Machine-learning estimates, not calculations

I4/mmm TiAl3 (101) on top of Cmc21 K2S3 (110) was studied in ML-predicted r2SCAN+rVV10 (remark: this method failed a lab check: work of separation), where its work of interfacial separation equals 1.33 J m⁻².